# Learned estimates of DFT results for real and hypothetical materials

We ran ML-DFT-r2SCAN on orthorhombic intermetallic Zr2Ta3Mn4 [Pnma, orthorhombic] and found that its formation energy per atom is -0.03 eV per atom. When trigonal intermetallic Ca6Ag2Al [P-31m, trigonal] is calculated with ML-DFT-r2SCAN, the formation energy per atom is -0.16 eV per atom. We ran ML-r²SCAN+rVV10 on ZnSb5Te8 [C2] and found that its formation energy per atom is -0.11 eV per atom. When tetragonal lanthanum yttrium indium nitride La4YIn4N10 [I4/mmm, tetragonal] is calculated with ML-DFT-r2SCAN, the formation energy per atom is -0.78 eV per atom. When orthorhombic cobalt beryllium silicide Co4Be3Si [Cmme, orthorhombic] is calculated with ML-DFT-r2SCAN, the formation energy per atom is -0.35 eV per atom. When Zr2NiIr [P42/mnm] is calculated with ML-DFT-r2SCAN, the formation energy per atom is -0.68 eV per atom. When triclinic TlMg7ScGe7F48 [P1, triclinic] is calculated with ML-DFT-r2SCAN, the formation energy per atom is -3.12 eV per atom. We ran ML-vdW-DF-cx on Sb4Te2Se [R-3m] and found that its formation energy per atom is -0.12 eV per atom.